Values estimated by a neural network for known or invented materials (not calculations).

Calculations on the (110) surface of Mn2SnSiO6 (space group I-42d) (from the bulk band edges) with ML-DFT-HSE06 yield a VBM depth below vacuum of 6.83 eV.